Rough figures, taken from calculations and perturbed at random

approximate HSE06 gives a pair made of Fe substituting for Ga and Li substituting for Ga in beta-gallium sesquioxide (space group C2/m, no. 12) a binding energy (positive if they attract) (Fermi level at mid-gap) of 0.15 eV. approximate HSE06 gives C on O's site next to interstitial H in HfO2 (space group Pca21) (remark: the host may rearrange around C_O–H_i(+7); C_O–H_i(+7) may not be converged; C_O–H_i(+5) may not be converged) a transition level above valence band (+7/+5) of 1.94 eV. approximate HSE06 gives a pair made of vanadium substituting for Si and a native C interstitial in 4H-carborundum a transition level above valence band (+3/+2) of 0.68 eV. approximate HSE06 predicts that C migration by the interstitial mechanism in GeO2 (space group P3121) (α-quartz, charge 0) has a migration barrier (along [0 0 1]) of 2.76 eV. approximate HSE06 predicts that a pair made of Ta substituting for Hf and H in an interstitial position in hafnium zirconate (space group Pc, no. 7) (ordered alloy phase) has a binding energy (positive if they attract) (between neutral defects) of 2.58 eV. approximate r2SCAN predicts that migration of the Ni interstitial in zincblende gallium monoarsenide (space group F-43m, no. 216) (singly positive, unpaired electrons: 1) has a migration barrier (in all three dimensions) of 0.61 eV. approximate HSE06 gives a pair made of a Si antisite on the Hf site and H in an interstitial position in hafnium(IV) silicate (space group I41/amd, no. 141) a transition level above valence band (+1/-1) of 4.21 eV. approximate r2SCAN gives migration of the S interstitial in wurtzite gallium mononitride (space group P63mc, no. 186) (net charge 0) a migration barrier (within the (0 0 1) plane) of 1.44 eV. approximate HSE06 predicts that a pair made of Mg substituting for Al and H in an interstitial position in theta-aluminum(III) oxide (space group C2/m, no. 12) has a binding energy (positive if they attract) (Mg_Al(0) + H_i(+1) → Mg_Al–H_i(+1)) of 0.27 eV. approximate r2SCAN predicts that migration of the Pt interstitial in bixbyite scandium sesquioxide (space group Ia-3, no. 206) (net charge 0) has a migration barrier (in all three dimensions) of 1.28 eV. approximate HSE06 predicts that Hf on In's site next to interstitial O in InGaZnO4 (space group P2/m) (an ordered alloy) has a binding energy (positive if they attract) (Fermi level at mid-gap) of 0.55 eV. approximate HSE06 predicts that a pair made of Li substituting for Al and the N vacancy in wurtzite aluminium nitride (space group P63mc, no. 186) has a binding energy (positive if they attract) (Li_Al(-2) + v_N(+1) → Li_Al–v_N(-1)) of 2.31 eV.